Approximate values from a learned model for possibly hypothetical materials

We ran ML-r²SCAN and HSE06 on LiY2AlO6 (P21/c) and found that its total intensity of the IR-active modes is 6840 km/mol.